amorphous Zr57H40O3 at 1.746 g/cm³ | ML-r²SCAN+rVV10 (remark: a learned potential made the glass) | Young's modulus: 83 GPa
amorphous Ga24Ge14S41Te21 | ML-r²SCAN+rVV10 (remark: a learned potential made the glass) | Young's modulus: 30.7 GPa
glassy W$_{74}$Y$_{15}$N$_{11}$ | ML-DFT (r2SCAN) (remark: a learned potential made the glass; the modulus is about 15% above a fully relaxed glass's) | Young's modulus: 157 GPa
amorphous W46B50Co4 | ML-DFT (r2SCAN) (remark: a learned potential made the glass; the modulus is about 15% above a fully relaxed glass's) | Young's modulus: 301 GPa
amorphous Si86Ti14 oxide | ML-r²SCAN+rVV10 (remark: a learned potential made the glass) | Young's modulus: 63 GPa
amorphous Si60Co40 oxynitride with 64% N | ML-r²SCAN+rVV10 (remark: a learned potential made the glass) | Young's modulus: 159 GPa
melt-quenched amorphous Mo$_{60}$Zr$_{26}$Co$_{14}$ | ML-DFT (r2SCAN) (remark: a learned potential made the glass; the modulus is about 15% above a fully relaxed glass's) | Young's modulus: 116 GPa
glassy Se$_{33}$As$_{28}$Ge$_{22}$Sb$_{17}$ | ML-r²SCAN+rVV10 (remark: a learned potential made the glass) | Young's modulus: 27.8 GPa
glassy Si$_{53}$Ge$_{28}$S$_{19}$ | ML-r²SCAN+rVV10 (remark: a learned potential made the glass) | Young's modulus: 80 GPa
glassy TeO$_{2}$-Ta$_{2}$O$_{5}$-CaO (20.9 mol% CaO and 16.3 mol% Ta$_{2}$O$_{5}$, balance TeO$_{2}$) | ML-r²SCAN+rVV10 (remark: a learned potential made the glass) | Young's modulus: 56 GPa
amorphous La61Zr39 oxide | ML-r²SCAN+rVV10 (remark: a learned potential made the glass) | Young's modulus: 96 GPa
glassy B$_{0.85}$H$_{0.15}$ (ρ = 2.187 g/cm³) | ML-r²SCAN+rVV10 (remark: a learned potential made the glass) | Young's modulus: 297 GPa
glassy Ga$_{0.5}$Sn$_{0.29}$In$_{0.21}$O$_{1.645}$ | ML-r²SCAN+rVV10 (remark: a learned potential made the glass) | Young's modulus: 122 GPa
glassy B$_{0.74}$Si$_{0.22}$Al$_{0.04}$O$_{0.64}$N$_{0.64}$ | ML-r²SCAN+rVV10 (remark: a learned potential made the glass) | Young's modulus: 91 GPa
glassy La$_{2}$O$_{3}$-Ta$_{2}$O$_{5}$-HfO$_{2}$-Al$_{2}$O$_{3}$ (27.3 mol% La$_{2}$O$_{3}$, 24.2 mol% Ta$_{2}$O$_{5}$ and 4.7 mol% Al$_{2}$O$_{3}$, balance HfO$_{2}$) | ML-r²SCAN+rVV10 (remark: a learned potential made the glass) | Young's modulus: 101 GPa
glassy Se$_{55}$Te$_{34}$Ge$_{11}$ | ML-r²SCAN+rVV10 (remark: a learned potential made the glass) | Young's modulus: 15.8 GPa
glassy In$_{0.71}$La$_{0.29}$O$_{1.5}$ | ML-r²SCAN+rVV10 (remark: a learned potential made the glass) | Young's modulus: 94 GPa
melt-quenched amorphous Mo$_{60}$B$_{27}$Al$_{13}$ | ML-DFT (r2SCAN) (remark: a learned potential made the glass; the modulus is about 15% above a fully relaxed glass's) | Young's modulus: 223 GPa
amorphous Co52Ti26Al14Si8 | ML-DFT (r2SCAN) (remark: a learned potential made the glass; the modulus is about 15% above a fully relaxed glass's) | Young's modulus: 158 GPa
glassy MgO-Nb$_{2}$O$_{5}$-TiO$_{2}$ (28.2 mol% Nb$_{2}$O$_{5}$ and 6.4 mol% TiO$_{2}$, balance MgO) | ML-r²SCAN+rVV10 (remark: a learned potential made the glass) | Young's modulus: 103 GPa
amorphous In6Si6Te88 | ML-r²SCAN+rVV10 (remark: a learned potential made the glass) | Young's modulus: 19.3 GPa
glassy TiO$_{2}$-ZnO-Ta$_{2}$O$_{5}$ (43.2 mol% ZnO and 13.6 mol% Ta$_{2}$O$_{5}$, balance TiO$_{2}$) | ML-r²SCAN+rVV10 (remark: a learned potential made the glass) | Young's modulus: 102 GPa
melt-quenched amorphous Co$_{62}$P$_{23}$Hf$_{12}$B$_{3}$ | ML-DFT (r2SCAN) (remark: a learned potential made the glass; the modulus is about 15% above a fully relaxed glass's) | Young's modulus: 170 GPa
amorphous Cu54Al46 oxynitride with 5% N | ML-r²SCAN+rVV10 (remark: a learned potential made the glass) | Young's modulus: 107 GPa